Machine-learning estimates, not calculations

Compound; Theory; Remark; Work of separation [J m⁻²]
Pm-3m HfRu(100) on P21/c Co2Al9(101); ML-estimated r2SCAN+rVV10; -; 5
Tm(10-10)/ZrH2(101) interface; ML-estimated r2SCAN+rVV10; -; 2.32
P41212 Ti5Si4(100) on Im-3m Ta(100); ML-estimated r2SCAN+rVV10; -; 4.21
Fm-3m NiSi2(110) on Pm-3m NbIr3(111); ML-estimated r2SCAN+rVV10; -; 4.33
Zr2Se(100)/KDyS2(0001) interface; ML-estimated r2SCAN+rVV10; this method failed a lab check: work of separation; 0.28
YRh2(111)/ZrTe2(0001) interface; ML-estimated r2SCAN+rVV10; -; 1.75
CoSn(20-21)/Cu(100) interface; ML-estimated r2SCAN+rVV10; -; 2.77
HfSiO4(100)/RbN3(001) interface; ML-estimated r2SCAN+rVV10; -; 1.1
NbAs(103)/YGe3(001) interface; ML-estimated r2SCAN+rVV10; -; 1.67
Ir(111)/ScPO4(100) (zircon type) stack; ML-estimated r2SCAN+rVV10; this method failed a lab check: a work of adhesion's change between two substrates; 0.66
P6/mmm SrPd5(11-21) on I4/mcm Nb5Si3(110); ML-estimated r2SCAN+rVV10; -; 3.84
Pmmn RuB2(100) on R-3m RbLuSe2(10-11); ML-estimated r2SCAN+rVV10; this method failed a lab check: work of separation; 0.72
Ta2Se(001)/cubic CuI(110) interface; ML-estimated r2SCAN+rVV10; this method failed a lab check: work of separation; 0.27
PtIn2(111)/YCu5(0001) interface; ML-estimated r2SCAN+rVV10; -; 2.14
Au(001) on TiO2(001) (anatase structure); ML-estimated r2SCAN+rVV10; this method failed a lab check: a work of adhesion's change between two substrates; 0.81
Cu(110)/hexagonal Co(10-10) interface; ML-estimated r2SCAN+rVV10; -; 3.19
MoB2(10-14)/LuIr2(100) interface; ML-estimated r2SCAN+rVV10; -; 3.55
IrSi(010)/MnSb(10-10) interface; ML-estimated r2SCAN+rVV10; -; 2.19
Cu(111)/NbC(110) (rock salt type) stack; ML-estimated r2SCAN+rVV10; this method has passed no lab check, and failed one on pairs that react; 3.38
Ti3InN(110)/NdSe(100) interface; ML-estimated r2SCAN+rVV10; -; 2.28
Ce(001) on RhSi(001) (FeSi structure); ML-estimated r2SCAN+rVV10; this method has passed no lab check, and failed one on pairs that react; 3.06
Mo(110)/LiYF4(101) (scheelite type) stack; ML-estimated r2SCAN+rVV10; this method failed a lab check: a work of adhesion's change between two substrates; 0.57
Nb5Ge3(211)/Be(0001) interface; ML-estimated r2SCAN+rVV10; -; 3.19
PtIn2(111)/KYS2(10-14) interface; ML-estimated r2SCAN+rVV10; this method failed a lab check: work of separation; 0.69